Rough figures, taken from calculations and perturbed at random

4H-SiC, pair made of a C-on-Si antisite and vanadium incorporated on the Si sublattice / approximate hybrid DFT (HSE06) / binding energy (positive if they attract) (C_Si(0) + vanadium_Si(-1) → C_Si–vanadium_Si(-1)) 0.06 eV
monoclinic Ga2O3, Al–N complex (Al_Ga–N_O) / approximate hybrid DFT (HSE06) (remark: Al_Ga–N_O(+5) may not be converged; the host may rearrange around Al_Ga–N_O(+5)) / binding energy (positive if they attract) (Al_Ga(0) + N_O(+4) + h⁺ → Al_Ga–N_O(+5)) 0.32 eV